| formula | symmetry | functional | result |
|---|---|---|---|
| CaMg2WN4 | Pmn21 | ML-HSE06 hybrid DFT | ε_inf 4.5 |
| Bi₂Sb₄OF₁₄ | P4 | ML-HSE06 hybrid DFT | ε_inf 3.0 |
| ZnPb₃S₄ | Cmme | ML-HSE06 hybrid DFT | ε_inf 9 |
| CrWO6 | P-1 | ML-r2SCAN+U and HSE06 | ε_inf 5.0 |
| SnGa₄O₈ | C2/m | ML-r2SCANh | ε_inf 3.5 |
| Be₂K₄Cs₂O₅ | C2/m | ML-r2SCAN meta-GGA | optical dielectric constant calculated with r2SCAN 2.9 |
| BiKTe₂ | Fd3̄m | ML-r2SCAN meta-GGA | optical dielectric constant calculated with r2SCAN 11 |
| niobium pentoxide | Fdd2 | ML-r2SCAN meta-GGA | ε_inf 5.2 |
| Ti₂FeZnO₆ | R3 | ML-r2SCAN+U and HSE06 | ε_inf 5.2 |
| CoBi₂S₄ | C2/m | ML-r2SCAN meta-GGA | ε_inf 11 |
| MnSr₂Te₂F₂ | P4̄m2 | ML-r2SCAN meta-GGA | ε_inf 5.0 |
| In₂PbRb₂O₆ | C2/m | ML-HSE06 hybrid DFT | ε_inf 3.5 |
| Ca₆Ge₂NBr | Fm3̄m | ML-HSE06 hybrid DFT | ε_inf 12 |
| nickel ferrite | Pca2₁ | ML-HSE06 hybrid DFT | ε_inf 5.6 |
| Mo₂InKO₈ | Pnma | ML-HSE06 hybrid DFT | ε_inf 3.0 |
| tin niobate | R3 | ML-HSE06 hybrid DFT | ε_inf 5.0 |
| Ra2Cu3Si2AuS8 | P-1 | ML-HSE06 hybrid DFT | ε_inf 5.3 |
| RbInUCl6 | P-31c | ML-HSE06 hybrid DFT | ε_inf 2.8 |
| Lu2Ge2O7 | C2/m | ML-r2SCAN meta-GGA | optical dielectric constant calculated with r2SCAN 3.4 |
| C₁₉H₁₄NP | Cmc2₁ | ML-r2SCAN meta-GGA | optical dielectric constant calculated with r2SCAN 3.1 |
| SrP | P-62m | ML-r2SCAN and r2SCAN+rVV10 | ε_inf 6.7 |
| Cs2MnBr4 | Pnma | ML-HSE06 hybrid DFT | ε_inf 2.8 |
| CuInSeS | Cc | ML-r2SCAN meta-GGA | optical dielectric constant calculated with r2SCAN 10 |
| VZnTlF₆ | Imma | ML-r2SCAN+U and HSE06 | ε_inf 2.5 |